Properties predicted by machine learning for real and hypothetical materials.

crystal & method & interfacial energy per unit area (γ$_{int}$) [J m⁻²] \\
\hline
interface between ScPd$_{2}$Ga and diamond (110) & ML-DFT-r2SCAN & 3.9 \\
PdIn on β-Ga2O3(010) & ML-DFT-r2SCAN & 1.5 \\
interface between LaIr$_{2}$ and Ga$_{2}$AsSb (001) & ML-DFT-r2SCAN & 0.1 \\
interface between NbC and GaN (0001) & ML-DFT-r2SCAN & -0.1 \\
interface between HfNi$_{2}$Ga and BP (110) & ML-DFT-r2SCAN & 1.3 \\
VIr3 on GaN(10-10) & ML-DFT-r2SCAN & 2.4 \\
YRh5 on diamond(001) & ML-DFT-r2SCAN & 3.2 \\
interface between TiPt$_{8}$ and GaAs (001) & ML-DFT-r2SCAN & 0.2 \\
InP3 on Ga2AsSb(110) & ML-DFT-r2SCAN & 0.6 \\
interface between ZrRu and InP (001) & ML-DFT-r2SCAN & 0.1 \\
Ir2Si on SiGe(110) & ML-DFT-r2SCAN & 0.1 \\
interface between WN and β-Ga$_{2}$O$_{3}$ ($\bar{2}$01) & ML-DFT-r2SCAN & -1.2 \\
interface between TaRh$_{3}$ and Si (111) & ML-DFT-r2SCAN & -0.8 \\
interface between ScCu and GaAs (110) & ML-DFT-r2SCAN & -1.1 \\
interface between CoSi$_{2}$ and Ga$_{2}$AsP (001) & ML-DFT-r2SCAN & 1.5 \\
interface between AgZn and diamond (001) & ML-DFT-r2SCAN & 4.4 \\
interface between LaPt$_{2}$ and diamond (110) & ML-DFT-r2SCAN & 4.5 \\
interface between TaSn$_{2}$ and CdS (000$\bar{1}$) & ML-DFT-r2SCAN & 0.5 \\
ScIn3 on Si(111) & ML-DFT-r2SCAN & 0.6 \\
interface between ZrIr$_{3}$ and InGaP$_{2}$ (001) & ML-DFT-r2SCAN & 0.1 \\
V2Ga5 on c-BN(001) & ML-DFT-r2SCAN & 4.1 \\
interface between CrB and Si (001) & ML-DFT-r2SCAN & 1.9 \\
Rh2Ge on AlGaN2(0001) & ML-DFT-r2SCAN & 1.7 \\
WSi2 on 4H-SiC(0001) & ML-DFT-r2SCAN & 2.4 \\
interface between ZrRu$_{2}$ and BeTe (110) & ML-DFT-r2SCAN & 0.5 \\
interface between PdSn and AlGaN$_{2}$ (0001) & ML-DFT-r2SCAN & 1.7 \\
interface between NbS and CdS (0001) & ML-DFT-r2SCAN & 0.0 \\
interface between Tl and AlGaN$_{2}$ (0001) & ML-DFT-r2SCAN & 1.6 \\
interface between HfAl$_{3}$ and β-Ga$_{2}$O$_{3}$ ($\bar{2}$01) & ML-DFT-r2SCAN & -2.8 \\
interface between ScSn$_{2}$ and AlGaN$_{2}$ (0001) & ML-DFT-r2SCAN & 0.3 \\
La3Sn7 on Si(110), with segregated Sb & ML-DFT-r2SCAN & 0.5 \\
ScGa on AlAs(110) & ML-DFT-r2SCAN & -0.3 \\